{"compound": "a-HfSiO4–crystalline Si3ZrC4 interface", "method": "ML-r2SCAN", "remark": "a learned potential made the glass; this method failed a lab check", "effective work function [eV]": 4.20}
{"compound": "P4/mmm PdHg(110) on Pmn21 Ag3PS4(010)", "method": "ML-r2SCAN+rVV10 with HSE06 band edges", "remark": "this method failed a lab check", "electron barrier [eV]": 1.17}
{"compound": "Si3O4", "space_group": "P42/mbc", "system": "N on O's site", "method": "ML-HSE06", "remark": "further charges may be stable", "transition level above valence band (0/-1) [eV]": 1.10}
{"compound": "trigonal Sn5As6(0001) surface", "space_group": "P-3m1, #164", "method": "ML-r2SCAN+D4", "work function [eV]": 4.91}